These calculated values have been blurred a little, so none is exact.

Approximate HSE06 | the (Ga_Si + Naᵢ) complex in Si-I | complex binding energy for neutral pair from neutral constituents (positive = bound) | 2.05 eV
According to approximate HSE06, the complex binding energy for neutral pair from neutral constituents (positive = bound) for the (Fe_Ga + P_N) complex in wurtzite GaN (P6₃mc) equals about 0.2 eV.
Checked the approximate HSE06 complex binding energy for neutral pair from neutral constituents (positive = bound) for Ti on Al's site next to Y on Al's site in wurtzite AlN (P63mc) and got about 0.28 eV.
The approximate HSE06 value of the complex binding energy for neutral pair from neutral constituents (positive = bound) for the (Mg_Zn + Va_O) complex in B4 ZnO is -0.4 eV.
Next is the (C_Al + Hᵢ) complex in corundum (Al₂O₃), where approximate HSE06 puts the complex binding energy for neutral pair from neutral constituents (positive = bound) at 4.9 eV.
The predicted complex binding energy for neutral pair from neutral constituents (positive = bound) for the (Cl_S + Va_W) complex in 2H-WS₂, using approximate HSE06, is about 2.71 eV.
With the approximate HSE06 functional, the complex binding energy for neutral pair from neutral constituents (positive = bound) for the (Mg_Si + Si_C) complex in 4H-SiC works out to 1.4 eV.
The approximate HSE06 number for the complex binding energy for neutral pair from neutral constituents (positive = bound) of the (C_O + Zn_Al) complex in alpha-Al₂O₃ (R3̄c) is 2.28 eV.
If approximate HSE06 is used for C on O's site next to S on O's site in β-Ga2O3 (C2/m), the resulting complex binding energy for neutral pair from neutral constituents (positive = bound) is 1.30 eV.
The value we adopt for the approximate HSE06 complex binding energy for neutral pair from neutral constituents (positive = bound) of the (F_O + Hᵢ) complex in rutile SnO₂ (P4₂/mnm) is 0.29 eV.
